| Compound | Space group | Theory | Static permittivity |
|---|---|---|---|
| AlGa$_{2}$Cu$_{3}$S$_{6}$ | I$\bar{4}$2d | ML-HSE06+D3 | 8.4 |
| CsVCl3 | C2/c | ML-r2SCAN+U+rVV10 and HSE06 | 5.36 |
| magnesium heptaboride | Amm2 | ML-r²SCAN | 13.3 |
| neodymium sulfate | C2/c | ML-r²SCAN | 7.9 |
| Ni2As2O7 | P-1 | ML-PBEsol+U | 10.3 |
| lithium orthoniobate | Pmn2$_{1}$ | ML-r²SCAN | 6.37 |
| Cd$_{6}$S$_{5}$ | C2/m | ML-r2SCAN and r2SCAN+rVV10 | 18.8 |
| CoMo$_{2}$Sb$_{2}$O$_{10}$ | P1 | ML-r2SCAN+U and HSE06 | 19.5 |
| PrZnPO | R$\bar{3}$m | ML-r²SCAN | 17.6 |
| Hf$_{3}$Co$_{2}$Cu$_{2}$Bi$_{4}$ | P1 | ML-r²SCAN | 29.3 |
| TmMnSi$_{4}$S$_{8}$ | C2/m | ML-r2SCAN and PBEsol+U | 10.5 |
| Cs$_{2}$H$_{2}$P$_{2}$O$_{7}$ | Pnma | ML-r2SCAN0 | 5.57 |
| Rb$_{2}$LiBe$_{2}$F$_{7}$ | P$\bar{4}$2$_{1}$m | ML-r²SCAN | 5.21 |
| Ba$_{2}$NiF$_{6}$ | Cmce | ML-r2SCAN+U+rVV10 and HSE06 | 9.9 |
| LiAmPa3Tl9F28 | I41/a | ML-PBEsol+U | 18.1 |
| BaPb$_{3}$O$_{4}$ | P$\bar{6}$2c | ML-r2SCAN and r2SCAN+rVV10 | 15.3 |
| BeGa$_{2}$Se$_{3}$S | P1 | ML-r²SCAN | 9.2 |
| Mg$_{8}$TaSb$_{3}$O$_{18}$ | P$\bar{3}$m1 | ML-r2SCANh | 10.8 |
| Cd$_{4}$Fe$_{3}$Si$_{3}$O$_{12}$S | P$\bar{4}$3n | ML-r²SCAN | 7.9 |
| skutterudite iridium triantimonide | - | ML-r²SCAN | 24.9 |
| KRbZr$_{2}$PtSe$_{2}$S$_{4}$ | C2/c | ML-r2SCAN and r2SCAN+rVV10 | 14.0 |
| GaAlSeS$_{2}$ | Cmc2$_{1}$ | ML-r2SCAN and r2SCAN+rVV10 | 9.3 |
| Pm$_{31}$AsN$_{30}$ | R$\bar{3}$ | ML-r²SCAN | 138 |
| BeGeO$_{3}$ | Cmcm | ML-r2SCAN+U and HSE06 | 12.4 |
| Bi$_{2}$Sb$_{4}$Te$_{12}$O$_{33}$ | P1 | ML-r2SCANh | 22.9 |
| silver indium selenide | I$\bar{4}$2d | ML-r²SCAN | 11.6 |
| Fe$_{4}$As$_{9}$N$_{3}$O$_{36}$ | Cc | ML-r2SCAN+U+rVV10 and PBEsol+U | 8.5 |
| FrBiSe$_{2}$ | R$\bar{3}$m | ML-r2SCAN and r2SCAN+rVV10 | 39.2 |
| Zr$_{2}$O(GaO$_{3}$) | P2$_{1}$/c | ML-r2SCAN+U and HSE06 | 22.8 |
| YHfSbO$_{6}$ | Pna2$_{1}$ | ML-HSE06 | 15.1 |
| ordered Mg$_{0.25}$Hg$_{0.5}$Cd$_{0.25}$Se | I$\bar{4}$2m | ML-r2SCAN and r2SCAN+rVV10 | 14.6 |
| CrSbS | P213 | ML-r²SCAN | 18.9 |